Surrogate-model predictions

Within estimated r²SCAN+rVV10, orthorhombic ScGe (010) on monoclinic CoGe (100) is found to have a W_sep of 2.67 J/m2. orthorhombic Pd₃Te₂ (110) on orthorhombic Rb₂S₃ (100) was studied in estimated r²SCAN+rVV10 (remark: this method failed a lab check: work of separation), where its W_sep equals 0.76 J/m2. Within estimated r²SCAN+rVV10, P6422 TaSi2(10-10) on P63/mcm Zr5Ge3(10-10) is found to have a W_sep of 3.92 J/m2. C15 NdPt₂ (110) on cubic SiGe (110) was studied in estimated r²SCAN+rVV10 (remark: this method failed a lab check: work of separation), where its W_sep equals 2.99 J/m2. cubic LaSb (100) on tetragonal BPO₄ (100) was studied in estimated r²SCAN+rVV10 (remark: this method failed a lab check: work of separation), where its W_sep equals 0.39 J/m2. hexagonal Ru (101̄0) on rhombohedral Sb (0001) was studied in estimated r²SCAN+rVV10, where its W_sep equals 2.86 J/m2. rhombohedral MoB₂ (101̄4) on trigonal AgScSe₂ (101̄4) was studied in estimated r²SCAN+rVV10 (remark: this method failed a lab check: work of separation), where its W_sep equals 1.33 J/m2. tetragonal TaP (101) on cubic AuZn (100) was studied in estimated r²SCAN+rVV10, where its W_sep equals 2.62 J/m2. Within estimated r²SCAN+rVV10, Pm-3m MgAg(100) on I-42m V3S(110) is found to have a W_sep of 2.29 J/m2. Within estimated r²SCAN+rVV10, Pbam Y4C5(110) on P-3m1 CaMg2As2(0001) (remark: this method failed a lab check: work of separation) is found to have a W_sep of 1.12 J/m2. zircon-type CaCrO₄ (101) on cubic MgS (100) was studied in estimated r²SCAN+rVV10, where its W_sep equals 0.59 J/m2. hexagonal TaSi₂ (101̄1) on rhombohedral NaYS₂ (0001) was studied in estimated r²SCAN+rVV10 (remark: this method failed a lab check: work of separation), where its W_sep equals 0.45 J/m2. Within estimated r²SCAN+rVV10, hexagonal Ti (101̄1) on cubic Nb₃Ge (100) is found to have a W_sep of 4.32 J/m2. Within estimated r²SCAN+rVV10, rhombohedral Cs₂O (0001) on rhombohedral KLaO₂ (0001) is found to have a W_sep of 0.14 J/m2. Within estimated r²SCAN+rVV10, Fm-3m VN(100) on P63/mmc AlTi4N3(0001) is found to have a W_sep of 4.19 J/m2. Fm-3m Au(111) on P4/mmm NbIr(110) was studied in estimated r²SCAN+rVV10, where its W_sep equals 3.5 J/m2.